{"compound": "DyTi3In3Si2Rh8", "space_group": "P-3m1", "method": "ML-DFT (r2SCAN)", "lowest plasmon frequency [eV]": 14.2}
{"compound": "LaPd3Ge", "space_group": "I4mm", "method": "ML-DFT (r2SCAN)", "λ_dip (reflectance) [nm]": 528}
{"compound": "TiSnTeO6", "space_group": "P42nm", "method": "ML-r2SCAN+U shifted to the HSE06 gap", "predicted absorption threshold measured from the band-gap energy [eV]": 0.164}
{"compound": "MgMnF5", "space_group": "C2/m", "method": "ML-r2SCAN+U", "logarithmic derivative of the magnetic moment with respect to volume": 0.10}
{"compound": "ScCd", "space_group": "P4/nmm", "method": "ML-DFT (r2SCAN)", "cohesion energy [eV atom⁻¹]": 2.81}
{"compound": "C5H7Br3O2", "space_group": "P-1", "method": "ML-r2SCAN+rVV10", "predicted ∂Eg/∂(ln V) [eV]": 0.51}
{"compound": "HfTa4TlC2S6", "space_group": "P3m1", "method": "ML-DFT (r2SCAN)", "largest intraband plasma frequency [eV]": 3.71}
{"compound": "ordered Na0.5Li0.5NbO2", "space_group": "P-3m1", "method": "ML-DFT (r2SCAN)", "phonon free energy Fph(600 K) [meV/atom]": -21}
{"compound": "ordered Hf0.2Zr0.8Sn", "space_group": "P4/mmm", "method": "ML-DFT (r2SCAN)", "electronic density of states N(EF) with SO coupling [per eV per atom]": 0.473}
{"compound": "MgScZn17", "space_group": "R3m", "method": "ML-DFT (r2SCAN)", "cohesion energy [eV atom⁻¹]": 1.74}
{"compound": "Ca2HfO4", "space_group": "P-1", "method": "ML-DFT (r2SCAN)", "predicted Eg (direct) [eV]": 4.48}
{"compound": "ordered Nb3Sn0.75Ge0.25", "space_group": "Pmmm", "method": "ML-DFT (r2SCAN)", "reflectivity for light of wavelength 633 nm [%]": 57.4}
{"compound": "Y2Mn3Sn", "space_group": "Pmm2", "method": "ML-DFT (r2SCAN)", "(ρλ)_max (worst transport axis) [×10⁻¹⁶ Ω m²]": 48.0}
{"compound": "Zr3Co2NiAg3", "space_group": "P-62m", "method": "ML-DFT (r2SCAN)", "imaginary dielectric function ε2 (interband only) at 2 eV": 23.9}
{"compound": "RbFe(CO3)(SeO3)", "space_group": "R3", "method": "ML-r2SCAN+U", "separation of the two highest valence bands in the VBM spin channel [eV]": 0.008}
{"compound": "Cd(SH)Cl", "space_group": "P63mc", "method": "ML-r2SCAN+rVV10", "cell volume per atom [Å³/atom]": 20.1}
{"compound": "Ca2SnBr6", "space_group": "R-3m", "method": "ML-hybrid DFT (HSE06)", "predicted Eg (direct) [eV]": 3.80}
{"compound": "cubic Ca3BiN (110)/rhombohedral BaTiO3 (11-20) stack", "method": "ML-r2SCAN+rVV10 with HSE06 band edges", "conduction band offset of the film with respect to the substrate [eV]": 0.80}
{"compound": "SrMgCr2O8", "space_group": "R-3", "method": "ML-DFT (r2SCAN)", "VB1–VB2 splitting [eV]": 0.008}
{"compound": "IrInSn", "space_group": "P42/mmc", "method": "ML-DFT (r2SCAN)", "imaginary dielectric function ε2 (interband only) at 3 eV": 10.5}
{"compound": "Ca2Cu9Au", "space_group": "Cmmm", "method": "ML-DFT (r2SCAN)", "dielectric loss factor ε″ at 633 nm wavelength": 10.0}
{"compound": "ordered MgTe0.75Se0.25", "space_group": "Cmmm", "method": "ML-r2SCAN+rVV10", "predicted Eg (direct) [eV]": 1.43}
{"compound": "SrB2O4", "space_group": "Pbcn", "method": "ML-DFT (r2SCAN)", "electron effective mass along c [mₑ]": 0.46}
{"compound": "Sr6NiAs2O12", "space_group": "C2/m", "method": "ML-r2SCAN+U shifted to the HSE06 gap", "static refractive index n(0)": 1.89}
{"compound": "Li6MgF8", "space_group": "Fm-3m", "method": "ML-DFT (r2SCAN)", "predicted Eg (direct) [eV]": 8.52}
{"compound": "Y3V2AuO10", "space_group": "R-3m", "method": "ML-DFT (r2SCAN)", "mh* along c [mₑ]": 9.6}
{"compound": "pyrite-type RuTe2", "system": "F substitutional on Te (F_Te), under the most favorable growth conditions for the defect", "method": "ML-r2SCAN with HSE06 band edges", "remark": "further charges may be stable", "ΔEf(q = 0) with the Fermi energy at the VBM [eV]": 2.01}
{"compound": "AlB2-type YSi2 (11-20) contact to tetragonal ZnGeP2 (101)", "method": "ML-r2SCAN+rVV10 with HSE06 band edges", "remark": "this method failed a lab check", "hole injection barrier [eV]": 0.84}
{"compound": "K2Al2GeSi", "space_group": "P4mm", "method": "ML-DFT (r2SCAN)", "density [g cm⁻³]": 2.50}
{"compound": "Zr2CuAl3", "space_group": "P-4m2", "method": "ML-DFT (r2SCAN)", "transport spin polarisation [%]": -1}
{"compound": "Ti2ZnGa", "space_group": "P4/mmm", "method": "ML-DFT (r2SCAN)", "real dielectric function ε1(633 nm)": 2.9}
{"compound": "IrF4", "space_group": "C2/c", "method": "ML-r2SCAN shifted to the HSE06 gap", "Δn (long-wavelength limit)": 0.269}